# A fitted model's guesses for materials that may not exist

With ML-r2SCAN, we obtain for Dy₄Si₃GePd₄ (P6̄m2) a resistivity ρ at 300 K of 44.5 μΩ cm.
With ML-PBEsol, we obtain for YNb₂C₃ (P3̄m1) a resistivity ρ at 300 K of 47 μΩ cm.
Calculations on Ti₂NiIr (Fmmm) with ML-PBEsol yield a resistivity ρ at 300 K of 41.2 μΩ cm.
Calculations on La3Al2Ge4 (P3) with ML-r2SCAN yield a resistivity ρ at 300 K of 99 μΩ cm.
With ML-PBEsol, we obtain for AlReO₄ (Cmmm) a resistivity ρ at 300 K of 38.3 μΩ cm.
With ML-r2SCAN, we obtain for Sc2MgPt2 (Immm) a resistivity ρ at 300 K of 25.8 μΩ cm.
With ML-r2SCAN, we obtain for CaScAu₂ (Fm3̄m) a resistivity ρ at 300 K of 19.6 μΩ cm.
Calculations on Ti₆RhBi₂ (P6̄2m) with ML-r2SCAN yield a resistivity ρ at 300 K of 118 μΩ cm.
With ML-PBEsol + SOC, we obtain for Lu2Zr11C12 (P-3) a resistivity ρ at 300 K of 25.1 μΩ cm.
Calculations on Zr₂Ti₂TlS₈ (Pmmm) with ML-PBEsol yield a resistivity ρ at 300 K of 113 μΩ cm.
With ML-r2SCAN, we obtain for Ba8PtGa2 (C2/m) a resistivity ρ at 300 K of 188 μΩ cm.
With ML-r2SCAN, we obtain for Sc₆O₅ (C2/m) a resistivity ρ at 300 K of 68 μΩ cm.
Calculations on Sr₂Pt₂Ge (C2/c) with ML-r2SCAN yield a resistivity ρ at 300 K of 58 μΩ cm.
Calculations on Ru₃P₄ (I4₁22) with ML-r2SCAN yield a resistivity ρ at 300 K of 67 μΩ cm.
Calculations on Tm4Co14B6Mo2Pd (P-3m1) with ML-PBEsol yield a resistivity ρ at 300 K of 62 μΩ cm.
With ML-r2SCAN, we obtain for Sc₄Si₃Ni₁₆Mo (I4̄) a resistivity ρ at 300 K of 57 μΩ cm.
With ML-PBEsol + SOC, we obtain for Ta₃WN₂ (Pm3̄m) a resistivity ρ at 300 K of 19.5 μΩ cm.
With ML-r2SCAN, we obtain for InAg3As2 (C2/m) a resistivity ρ at 300 K of 76 μΩ cm.
Calculations on Ti₄Co₇Pt₆ (Im3̄m) with ML-r2SCAN yield a resistivity ρ at 300 K of 39.5 μΩ cm.
With ML-r2SCAN, we obtain for DyPt₂B₂C (Pnn2) a resistivity ρ at 300 K of 51 μΩ cm.
With ML-r2SCAN, we obtain for Fe3Al2Ga4 (Cmcm) a resistivity ρ at 300 K of 59 μΩ cm.
With ML-PBEsol, we obtain for Y₈Mg₃ZnCoAg₃ (Amm2) a resistivity ρ at 300 K of 107 μΩ cm.
With ML-r2SCAN, we obtain for Au2InGa2 (P-3m1) a resistivity ρ at 300 K of 15.4 μΩ cm.
With ML-r2SCAN, we obtain for YMg14Zr (P-6m2) a resistivity ρ at 300 K of 27.6 μΩ cm.